Surrogate-model predictions

Fm3̄m Pt (111) on an I4/mmm ZrH₂ (112) substrate by surrogate r2SCAN+rVV10 => work per unit area to separate the interface into two free surfaces 3.84 J m⁻²
P4₂/mnm V₈N (100) on a Pm3̄m Ti₃AlN (100) substrate by surrogate r2SCAN+rVV10 => work per unit area to separate the interface into two free surfaces 4.15 J m⁻²
P2₁/m Bi₂In₄S₉ (100) on an I4/mmm Dy₂O₂Te (103) substrate by surrogate r2SCAN+rVV10 => work per unit area to separate the interface into two free surfaces 0.61 J m⁻²
Pnma Ru₂Si (001) on a R3̄m Ba₃Nb₂O₈ (0001) substrate by surrogate r2SCAN+rVV10 (remark: this method failed a lab check: work of separation) => work per unit area to separate the interface into two free surfaces 0.74 J m⁻²
P4/nmm TmOI (001) on a Fm3̄m K₂SnCl₆ (110) substrate by surrogate r2SCAN+rVV10 => work per unit area to separate the interface into two free surfaces 0.11 J m⁻²
P4/mmm NbIr (101) on a Pmmn RuB₂ (001) substrate by surrogate r2SCAN+rVV10 => work per unit area to separate the interface into two free surfaces 5.08 J m⁻²
R-3 Mo3Te4(01-12) on P4/mmm MnPt(001) by surrogate r2SCAN+rVV10 => work per unit area to separate the interface into two free surfaces 1.74 J m⁻²
I4/mcm Mo₂B (101) on a Pm3̄m Fe₄N (111) substrate by surrogate r2SCAN+rVV10 => work per unit area to separate the interface into two free surfaces 5.14 J m⁻²